Estimates from a network trained on simulations for known or invented materials

When Ca8Y7Bi8GaS32 (Cm) is calculated with ML-r2SCAN, quasi-harmonic to first order, the average linear CTE at 300 K (r2SCAN) is 11 ppm/°C. When Zr<sub>6</sub>ZnSb (P-6m2) is calculated with ML-r2SCAN meta-GGA, the plasma energy is 2.6 eV. We ran ML-r2SCAN meta-GGA on a-Al<sub>24.5</sub>Sr<sub>16.8</sub>Si<sub>1.7</sub>O<sub>57</sub> (remark: a learned potential made the glass) and found that its low-frequency dielectric constant is 10. When ML WSSe (Se side down) on a Ru (10-11) electrode is calculated with ML-r2SCAN+rVV10 with HSE06 band edges (remark: this method failed a lab check), the electron injection barrier is 1.0 eV. We ran ML-r2SCAN+U on NaZnCrF<sub>6</sub> (P-31c) and found that its heat of formation is -2.9 eV atom⁻¹. We ran ML-r2SCAN meta-GGA on a (100)-oriented Co<sub>21</sub>P<sub>2</sub>B<sub>6</sub> surface (Fm-3m) and found that its specific surface energy is 2.6 J m-2. When crystalline Tc on amorphous HfO<sub>2</sub> is calculated with ML-r2SCAN meta-GGA (remark: a learned potential made the glass), the rigid work of separation is 2.2 J m-2. We ran ML-r2SCAN+rVV10 on Y<sub>6</sub>ZnTe<sub>3</sub>Se<sub>2</sub> (C2/m) and found that its B<sub>0</sub> is 69 GPa.